Machine-learning estimates, not calculations

[ML-predicted HSE06] m-hafnium(IV) oxide, complex formed by a Hf vacancy and a substitutional Mo impurity at the Hf site (remark: shallow levels aren't counted): trap depth E_c − E_t (−2/−3) = 1.99 eV
[ML-estimated HSE06] 4H-carborundum, complex formed by a Ni interstitial defect and a substitutional F impurity at the C site (remark: shallow levels aren't counted): trap level E_t − E_v (0/−1) = 2.55 eV
[estimated HSE06] Y2O3 (Ia-3), Cl migration by the interstitial mechanism, bixbyite, charge +1: migration barrier = 1.81 eV
[ML-HSE06] θ-Al2O3 (C2/m), Ta on Al's site next to interstitial Be: complex binding energy (energy released on pairing) for (Ta_Al-Be_i) (q = 0) from Ta_Al (q = 0) + Be_i (q = 0) = 1.23 eV
[ML-r2SCAN] hexagonal moly disulfide (MoS2) (P63/mmc), migration of the W interstitial, bulk 2H, 3+ charge state: migration barrier = 1.41 eV
[ML-predicted HSE06] wurtzite AlN (P63mc), Ge on Al's site next to interstitial Be: complex binding energy (energy released on pairing) for Fermi energy at mid-gap = -1.24 eV
[surrogate HSE06] periclase (magnesium monoxide), magnesium divacancy (remark: shallow levels aren't counted): trap level E_t − E_v (−3/−4) = 2.49 eV
[surrogate HSE06] wurtzite gallium mononitride (P63mc), complex formed by interstitial N and a substitutional Nb impurity at the Ga site: complex binding energy (energy released on pairing) for (Nb_Ga-N_i) (q = 0) from Nb_Ga (q = +1) + N_i (q = -1) = 1.95 eV
[ML-estimated HSE06] beta-gallium sesquioxide (C2/m), complex formed by a F interstitial defect and a substitutional Zn impurity at the Ga site: complex binding energy (energy released on pairing) for (Zn_Ga-F_i) (q = 0) from Zn_Ga (q = 0) + F_i (q = 0) = 0.66 eV
[ML-predicted HSE06] ZB indium monophosphide, complex formed by a substitutional Sb impurity at the In site and a substitutional F impurity at the P site: complex binding energy (energy released on pairing) for (F_P-Sb_In) (q = +1) from F_P (q = 0) + Sb_In (q = +1) = 1.16 eV
[ML-estimated HSE06] α-quartz silicon(IV) oxide (P3221), complex formed by a Cu interstitial defect and a Si vacancy: complex binding energy (energy released on pairing) for neutral defects = 6.6 eV
[ML-predicted r2SCAN] cubic zinc monoselenide (ZnSe) (F-43m), migration of the C interstitial, zinc-blende, 2- charge state: migration barrier = 1.12 eV
[ML-predicted HSE06] hexagonal lanthanum sesquioxide (P-3m1), complex formed by a substitutional Zr impurity at the La site and a substitutional Cl impurity at the O site: complex binding energy (energy released on pairing) for Fermi energy at the conduction band edge = 0.75 eV
[surrogate HSE06] monoclinic zirconium(IV) oxide (P21/c), complex formed by a Li interstitial defect and a substitutional Ge impurity at the Zr site: complex binding energy (energy released on pairing) for Fermi level at the host's own trapped hole's level = 0.13 eV
[surrogate HSE06] bixbyite diindium trioxide (Ia-3), complex formed by a substitutional Ga impurity at the In site and a substitutional Ca impurity at the In site: complex binding energy (energy released on pairing) for neutral defects = 0.36 eV
[surrogate HSE06] monoclinic ordered Hf0.5Zr0.5O2 (Pc), complex formed by a H interstitial defect and antisite Hf on the Zr sublattice, modeled as an ordered alloy: complex binding energy (energy released on pairing) for (Hf_Zr-H_i) (q = +1) from Hf_Zr (q = 0) + H_i (q = +1) = -0.01 eV
[ML-HSE06] zinc blende ZnTe, complex formed by a substitutional S impurity at the Te site and a substitutional N impurity at the Te site: complex binding energy (energy released on pairing) for (N_Te-S_Te) (q = -1) from N_Te (q = -1) + S_Te (q = 0) = 0.04 eV
[surrogate r2SCAN] hexagonal zinc monoxide (ZnO) (P63mc), migration of the Y interstitial, wurtzite, 3+ charge state: migration barrier = 1.15 eV
[estimated HSE06] rutile SnO2 (P42/mnm), C on O's site next to interstitial Na: complex binding energy (energy released on pairing) for (C_O-Na_i) (q = +3) from C_O (q = +2) + Na_i (q = +1) = -0.51 eV
[ML-r2SCAN] TaC (Fm-3m), Au migration by the vacancy mechanism, rock-salt, on Ta's site, paired with a vacancy of Ta: migration barrier = 4.49 eV
[estimated HSE06] anatase titanium(IV) oxide (I41/amd), complex formed by a Ti vacancy and a substitutional Cl impurity at the O site (remark: shallow levels aren't counted): trap depth E_c − E_t (+1/−1) = 1.77 eV
[estimated HSE06] beta-trisilicon tetranitride, complex formed by a substitutional C impurity at the Si site and a substitutional C impurity at the Si site: complex binding energy (energy released on pairing) for (C_Si-C_Si) (q = -2) from C_Si (q = -2) + C_Si (q = 0) = 1.55 eV
[ML-HSE06] cubic Sc2O3 (Ia-3), Lu on Sc's site next to Sn on Sc's site: complex binding energy (energy released on pairing) for (Lu_Sc-Sn_Sc) (q = -1) from Lu_Sc (q = 0) + Sn_Sc (q = -1) = 0.06 eV
[ML-HSE06] diamond (carbon), complex formed by a N interstitial defect and a Mg substitutional: complex binding energy (energy released on pairing) for neutral defects = 4.26 eV